README: all listed values are machine-learned estimates of what the stated method would give and should not be cited as calculations or measurements. Some random noise has been added.

This section concerns a vacancy whose nearest neighbours include two Bi and one S in diamond cubic Si (Fd-3m, #227) (remark: all defects neutral), whose total vacancy-dopant binding energy in ML-HSE06 hybrid DFT is 6.5 eV.
Modelling an overlayer of Pb(111) on Sr-terminated SrVO3(001) with 3.4e14 atoms/cm² of Cl at the buried interface (remark: this method has passed no lab check, and failed one on pairs that react) with ML-r2SCAN+rVV10, one finds that the work of separation after relaxation is 0.5 J/m2.
Result for the TaSn2/Si(100) heterointerface hosting a substitutional Al atom (remark: an idealized interface), ML-r2SCAN meta-GGA level, segregation energy (best interface site versus semiconductor bulk, negative values favour pile-up): about -1.2 eV.
The binding energy (positive if they attract) (between neutral defects) for the bromine–bromine complex (Br$_{\mathrm{Si}}$–Br$_{\mathrm{Si}}$) in Si-I, according to ML-HSE06 hybrid DFT, is 2.8 eV.
ML-r2SCAN meta-GGA predicts the relaxed work of separation (cost per unit area of detaching the film, with the impurity on the more favourable face) for an interface holding O at an areal density of 6.2 nm^-2 between Re(0001) and MoO2(010) (remark: not checked against measurements) to be about 1.1 J/m2.
Entry for RuAl(110) on VC(110) with 8.3 atoms of O per square nanometre trapped beneath the film (remark: this method has passed no lab check, and failed one on pairs that react): ML-r2SCAN+rVV10 work of separation (relaxed, with the impurity staying on whichever surface gives the lower energy) = 2.1 J/m2.
Within ML-r2SCAN+rVV10, the relaxed film-substrate work of separation for Ni(111) in contact with baddeleyite-type ZrO2(111) across an interface containing 8.1 atoms of P per square nanometre (remark: this method failed a lab check: a work of adhesion's change between two substrates) comes to 0.7 J/m2.
With ML-r2SCAN meta-GGA, the relaxed work of separation (cost per unit area of detaching the film, with the impurity on the more favourable face) for Ir(111) bonded to CeO2(111) with 13.5 Cl atoms per square nanometre in between (remark: not checked against measurements) is 0.1 J/m2.
We consider the TiN(001)/MoSi2(001) stack with Cl impurities at 4.9e14 cm⁻² between the layers (remark: not checked against measurements), for which the ML-r2SCAN meta-GGA impurity-modified work of separation is 0.2 J/m2.
Based on ML-r2SCAN+rVV10, the relaxed separation work (lower of the values for leaving the impurity on the film or on the substrate) for YF3(010) covered first with Al at an areal density of 10.8 nm^-2 and then with Mo(110) (remark: this method failed a lab check: a work of adhesion's change between two substrates) is estimated at 0.6 J/m2.
